Lu2RuO5 (space group C2/c, #15)
functional: ML-HSE06
electronic permittivity: 5.1